Q: What does ML-r2SCAN+U shifted to the HSE06 gap give for kieserite-type NiSeO4·H2O?
A: The direct absorption edge (α = 1 μm⁻¹) is 5.47 eV.

Task: estimate the ML-r2SCAN+U shifted to the HSE06 gap result for SrLaFeMoO6 (space group Pnma).
Answer: direct absorption edge (α = 1 μm⁻¹) 1.31 eV

Q: What does ML-r2SCAN+rVV10 shifted to the HSE06 gap give for CsCdBr3 (space group No. 62)?
A: The direct absorption edge (α = 1 μm⁻¹) is 4.30 eV.

Q: What does ML-r2SCAN shifted to the HSE06 gap give for Sr4Nb2TeO12 (space group No. 160)?
A: The direct absorption edge (α = 1 μm⁻¹) is 4.77 eV.

Q: What does ML-r2SCAN shifted to the HSE06 gap + spin-orbit coupling give for PtSe2F (space group No. 160)?
A: The direct absorption edge (α = 1 μm⁻¹) is 1.46 eV.

Task: estimate the ML-r2SCAN+U shifted to the HSE06 gap result for KSn(TeO4)F (space group No. 2).
Answer: direct absorption edge (α = 1 μm⁻¹) 4.66 eV

Task: estimate the ML-r2SCAN+U shifted to the HSE06 gap result for NiZrO3 (space group No. 161).
Answer: direct absorption edge (α = 1 μm⁻¹) 5.16 eV

Task: estimate the ML-r2SCAN+rVV10 shifted to the HSE06 gap result for AuScP2S6 (space group No. 5).
Answer: direct absorption edge (α = 1 μm⁻¹) 2.82 eV

Task: estimate the ML-r2SCAN shifted to the HSE06 gap result for Ti11SnO24 (space group No. 162).
Answer: direct absorption edge (α = 1 μm⁻¹) 3.89 eV

Task: estimate the ML-r2SCAN+rVV10 shifted to the HSE06 gap result for RbMgAuO2 (space group No. 67).
Answer: direct absorption edge (α = 1 μm⁻¹) 3.17 eV

Task: estimate the ML-r2SCAN+rVV10 shifted to the HSE06 gap result for C13H9GaF2N2O (space group No. 9).
Answer: direct absorption edge (α = 1 μm⁻¹) 3.11 eV

Q: What does ML-r2SCAN+rVV10 shifted to the HSE06 gap give for TiWMoO8 (space group No. 156)?
A: The direct absorption edge (α = 1 μm⁻¹) is 4.09 eV.

Q: What does ML-r2SCAN+U shifted to the HSE06 gap give for Rb8SnPbF12 (space group No. 167)?
A: The direct absorption edge (α = 1 μm⁻¹) is 4.90 eV.

Task: estimate the ML-r2SCAN shifted to the HSE06 gap result for Na2U3O8(TeO3)2 (space group No. 15).
Answer: direct absorption edge (α = 1 μm⁻¹) 4.02 eV

Q: What does ML-r2SCAN+U shifted to the HSE06 gap give for ordered Na0.25Li0.75TiS2O8 (space group No. 12)?
A: The direct absorption edge (α = 1 μm⁻¹) is 2.74 eV.

Task: estimate the ML-r2SCAN+U+rVV10 shifted to the HSE06 gap result for Rb2MnCaCl6 (space group I4/m).
Answer: direct absorption edge (α = 1 μm⁻¹) 6.02 eV